Surrogate-model predictions

crystal & method & remark & W$_{sep}$ [J/m2] \\
\hline
Ru$_4$Si$_3$(001) on a ScS(100) substrate & estimated r2SCAN+rVV10 & - & 2.01 \\
Re(0001) bonded to C(001) (diamond structure) & estimated r2SCAN+rVV10 & this method failed its lab check & 4.53 \\